These calculated values have been blurred a little, so none is exact

monoclinic HfO2, interstitial H atom directly beside a single Si atom replacing Hf | approximate HSE06 | location of ε(+1/-1) above the valence band edge 2.92 eV
4H-SiC, As on the Si site paired with interstitial N | approximate HSE06 | +1/0 thermodynamic level (from VBM) 2 eV
wurtzite AlN (P63mc), nearest-neighbor pair of Y replacing an Al atom and Ca in place of one Al atom | approximate HSE06 | transition level for 0/-1 relative to the VBM 1.14 eV
β-Ga2O3, first-neighbour pair formed by Li at a site normally held by Ga and S at a site normally held by O | approximate HSE06 (remark: Li_Ga–S_O(+6) may not be converged; S_O(+4) may not be converged; the host may rearrange around S_O(+4)) | association energy for Li_Ga(+1) + S_O(+4) + h⁺ → Li_Ga–S_O(+6) 6.52 eV
diamond cubic Si, complex of one In atom in place of a host Si atom and one Au atom in place of a host Si atom at nearest-neighbour separation | approximate HSE06 | binding energy when E_F lies at the conduction band's bottom 0.01 eV
wurtzite GaN, complex of a Cd_Ga substitution and interstitial F | approximate HSE06 (remark: Cd_Ga–F_i(+1) can rearrange into a lower defect; Cd_Ga–F_i can rearrange into a lower defect) | energy of the +1/0 transition above the valence band top 0.03 eV